1. IrAsO3 [P21/c]: ML-r²SCAN+rVV10 total (electronic + ionic) dielectric constant 9.5
2. Cs3O4V [Pnma]: ML-r2SCAN meta-GGA total (electronic + ionic) dielectric constant 8.9
3. NaTl7Hg6Se12 [R3]: ML-r2SCAN meta-GGA total (electronic + ionic) dielectric constant 30.8
4. N12P6SSr4 [I-43m]: ML-r2SCAN meta-GGA total (electronic + ionic) dielectric constant 11.2
5. Rb2Hf(PO4)2 [P-3]: ML-r2SCAN meta-GGA total (electronic + ionic) dielectric constant 7.9
6. Nb2O7Ti [P1]: ML-r²SCAN+U total (electronic + ionic) dielectric constant 40.7
7. Ag3PS4 [C2/m]: ML-r2SCAN meta-GGA total (electronic + ionic) dielectric constant 11.1
8. Cl4SSm2 [C2/c]: ML-r2SCAN meta-GGA total (electronic + ionic) dielectric constant 12.2